Calculated results with some random noise added

Crystal; Space group; System; Theory; Remark; Result
beta-Si3N4; P63/m; P on Si's site next to a vacancy of Si; approximate HSE06 hybrid DFT; "P_Si–v_Si(-5) may not be converged; P_Si–v_Si can rearrange into a lower defect; v_Si(-4) may not be converged; v_Si can rearrange into a lower defect"; binding energy of the complex for P_Si′ + Va_Si′′′′ → (P_Si-Va_Si)′′′′′ (positive = bound) -0.42 eV
zinc-blende GaP; F-43m; Cd on Ga's site next to Mg on Ga's site; approximate HSE06 hybrid DFT; -; binding energy of the complex for Cd_Ga′ + Mg_Ga′ + 2 h⁺ → (Cd_Ga-Mg_Ga)× (positive = bound) 0.28 eV